Estimates for ideal, clean interfaces

ML-predicted r2SCAN+rVV10 predicts that Cu(001) on Y-ended YB2(11−21) (aluminium diboride structure) (remark: this method has passed no lab check, and failed one on pairs that react) has a separation work of 2.73 J m⁻². ML-predicted r2SCAN+rVV10 gives ZnCr₂O₄(111) deposited on ZnGa₂O₄(111) an ideal work of separation (W_sep) of 2.12 J m⁻². ML-predicted r2SCAN+rVV10 predicts that tetragonal HfO₂(100) deposited on tetragonal ZrO₂(001) has an ideal work of separation (W_sep) of 2.3 J m⁻². ML-predicted r2SCAN+rVV10 predicts that PaIr₃(111) deposited on Sb₂Te₃(0001) (remark: this method failed a lab check: work of separation) has an ideal work of separation (W_sep) of 1.76 J m⁻². ML-predicted r2SCAN+rVV10 predicts that F-43m CdTe(110) on I-42d AgInSe2(101) has an ideal work of separation (W_sep) of 0.53 J m⁻². ML-predicted r2SCAN+rVV10 predicts that Li₂Te(111) deposited on InP(110) has an ideal work of separation (W_sep) of 0.46 J m⁻². ML-predicted r2SCAN+rVV10 gives HfIr₃(110) deposited on Sb₂S₃(100) (remark: this method failed a lab check: work of separation) an ideal work of separation (W_sep) of 2.61 J m⁻². ML-predicted r2SCAN+rVV10 gives YAg(100) deposited on PrN(100) (remark: this method failed a lab check: work of separation) an ideal work of separation (W_sep) of 2.24 J m⁻². ML-predicted r2SCAN+rVV10 gives MoC(101̄0) deposited on TaC(100) an ideal work of separation (W_sep) of 2.89 J m⁻². ML-predicted r2SCAN+rVV10 predicts that Ti₃AlC(100) deposited on ZnTe(100) (remark: this method failed a lab check: work of separation) has an ideal work of separation (W_sep) of 1.75 J m⁻². ML-predicted r2SCAN+rVV10 predicts that Al(001)/TaC(110) (remark: this method has passed no lab check, and failed one on pairs that react) has a separation work of 3.51 J m⁻². ML-predicted r2SCAN+rVV10 gives Y₂C(101̄4) deposited on PbSe(110) (remark: this method failed a lab check: work of separation) an ideal work of separation (W_sep) of 1.67 J m⁻². ML-predicted r2SCAN+rVV10 gives FeNi₃(111) deposited on Ni(100) an ideal work of separation (W_sep) of 4.28 J m⁻². ML-predicted r2SCAN+rVV10 predicts that Be(0001)/Sr₂TiO₄(001) (remark: this method failed a lab check: a work of adhesion's change between two substrates) has a separation work of 1.12 J m⁻². ML-predicted r2SCAN+rVV10 predicts that Sr(111)/4H-type SiC(101̄0) (remark: this method failed its lab check) has a separation work of 2.22 J m⁻². ML-predicted r2SCAN+rVV10 predicts that Tl(0001)/ZnGa₂O₄(001) (remark: this method failed a lab check: a work of adhesion's change between two substrates) has a separation work of 0.85 J m⁻². ML-predicted r2SCAN+rVV10 predicts that In(110) deposited on TiAlN₂(110) [rock salt (100)] has an ideal work of separation (W_sep) of 0.83 J m⁻². ML-predicted r2SCAN+rVV10 predicts that Ca₂Si(001) deposited on Ca₂Ta₂O₇(100) has an ideal work of separation (W_sep) of 1.81 J m⁻². ML-predicted r2SCAN+rVV10 gives R-3m Bi(01-12) on P6/mmm LaZn5(10-10) an ideal work of separation (W_sep) of 1.69 J m⁻². ML-predicted r2SCAN+rVV10 gives ScRh₃(110) deposited on Pt₃Si(111̄) an ideal work of separation (W_sep) of 3.83 J m⁻². ML-predicted r2SCAN+rVV10 gives ScPt₃(100) deposited on SmRh(100) an ideal work of separation (W_sep) of 4.2 J m⁻². ML-predicted r2SCAN+rVV10 gives P4/mmm PdHg(110) on Fd-3m Si(110) (remark: this method failed a lab check: work of separation) an ideal work of separation (W_sep) of 2.18 J m⁻². ML-predicted r2SCAN+rVV10 predicts that NaTmS₂(0001) deposited on Ag₂SO₄(111) has an ideal work of separation (W_sep) of 1.05 J m⁻². ML-predicted r2SCAN+rVV10 gives Ni₃C(011̄2) deposited on Ir₃Si(101) an ideal work of separation (W_sep) of 4.44 J m⁻². ML-predicted r2SCAN+rVV10 gives C2/m Zn2V2O7(111) on Pnma Sb2S3(101) an ideal work of separation (W_sep) of 0.35 J m⁻². ML-predicted r2SCAN+rVV10 gives CsN₃(112) deposited on RbCaF₃(110) an ideal work of separation (W_sep) of 0.69 J m⁻². ML-predicted r2SCAN+rVV10 predicts that VN(100) deposited on SrS₂(112) (remark: this method failed a lab check: work of separation) has an ideal work of separation (W_sep) of 1.01 J m⁻². ML-predicted r2SCAN+rVV10 predicts that La(111) on NiSi(111) (MnP structure) (remark: this method has passed no lab check, and failed one on pairs that react) has a separation work of 3.02 J m⁻². ML-predicted r2SCAN+rVV10 predicts that MnGa(001) deposited on YB₄(110) has an ideal work of separation (W_sep) of 3.65 J m⁻². ML-predicted r2SCAN+rVV10 predicts that Ca₄As₂O(001) deposited on Ca₄Sb₂O(001) has an ideal work of separation (W_sep) of 1.26 J m⁻². ML-predicted r2SCAN+rVV10 predicts that SrTl(110) deposited on Hf₃AlN(021) has an ideal work of separation (W_sep) of 1.99 J m⁻². ML-predicted r2SCAN+rVV10 predicts that Pnnm FeSe2(101) on F-43m AlAs(110) has an ideal work of separation (W_sep) of 0.84 J m⁻².